Machine-learning estimates, not calculations

formula & functional & work of separation [J m-2] \\
\hline
K$_{2}$SO$_{4}$ (100) grown on ZnGeN$_{2}$ (010) & ML-predicted r2SCAN+rVV10 & 0.56 \\
HfSi (110) grown on Tm (0001) & ML-predicted r2SCAN+rVV10 & 2.88 \\
NiAs (10-11) grown on NiTe$_{2}$ (0001) & ML-predicted r2SCAN+rVV10 & 1.28 \\
P4/mmm TiAl(001) on I4/m Nb21S8(110) & ML-predicted r2SCAN+rVV10 & 3.95 \\